Surrogate-model predictions

ML-hybrid DFT (HSE06) run on 3C-GaP, interstitial vanadium complexed with a Si atom occupying a Ga lattice site (remark: shallow levels aren't counted) finished: transition level above valence band (+3/+2) = 0.2 eV
surrogate hybrid DFT (HSE06) run on monoclinic Ga₂O₃, (Fᵢ + S_O) complex (remark: shallow levels aren't counted) finished: transition level above valence band (+1/-1) = 2.38 eV
estimated hybrid DFT (HSE06) run on InGaZnO4 (P2/m), Be on In's site next to Sc on Zn's site, an ordered alloy (remark: shallow levels aren't counted) finished: transition level above valence band (+1/0) = 0.49 eV
estimated hybrid DFT (HSE06) run on 3C-CSi (F4̄3m), Si-site vacancy complexed with a vanadium atom occupying a C lattice site (remark: shallow levels aren't counted) finished: transition level above valence band (0/-1) = 1.65 eV
ML-DFT (r2SCAN) run on TeZn (F4̄3m), diffusion of interstitial Mo, zinc-blende, singly positive finished: migration barrier = 0.6 eV
surrogate hybrid DFT (HSE06) run on molybdenite (MoS₂) (P6₃/mmc), (Zr_Mo + Si_S) complex (remark: shallow levels aren't counted) finished: transition level above valence band (-1/-2) = 0.68 eV
estimated hybrid DFT (HSE06) run on monoclinic HfO₂ (P2₁/c), (Naᵢ + V_Hf) complex finished: binding energy (positive if they attract) (between neutral defects) = 5.92 eV
ML-estimated hybrid DFT (HSE06) run on alpha-quartz GeO₂ (P3₁21), (Clᵢ + Zn_Ge) complex (remark: shallow levels aren't counted) finished: transition level below conduction band (+1/0) = 4.23 eV